Estimates for ideal, clean interfaces

ML-r2SCAN+rVV10 predicts that Mg(0001) on CeO₂(110) (remark: this method failed a lab check: a work of adhesion's change between two substrates) has a work of separation of 1.85 J/m².

ML-r2SCAN+rVV10 predicts that Pbcn Rh2O3(010) on Cmcm NaAlF4(010) has a work of separation of 0.43 J/m².

ML-r2SCAN+rVV10 predicts that cubic GeTe(111) covered by cubic RuAl(100) (remark: this method failed a lab check: work of separation) has a work of separation of 3.96 J/m².

ML-r2SCAN+rVV10 predicts that tetragonal Ba₂SnO₄(001) covered by tetragonal PdS(001) has a work of separation of 0.96 J/m².

ML-r2SCAN+rVV10 predicts that monoclinic AlGa₃N₄(010) [wurtzite (11-20)] covered by orthorhombic CaTiO₃(010) has a work of separation of 2.57 J/m².

ML-r2SCAN+rVV10 gives Li(110) on B-ended MgB₂(0001) (remark: this method has passed no lab check, and failed one on pairs that react) a work of separation of 4.25 J/m².

ML-r2SCAN+rVV10 gives HfO₂(100) [Pca2₁] covered by cubic NaI(100) a work of separation of 0.39 J/m².

ML-r2SCAN+rVV10 predicts that cubic K₂O(110) covered by tetragonal ZrO₂(100) has a work of separation of 1.72 J/m².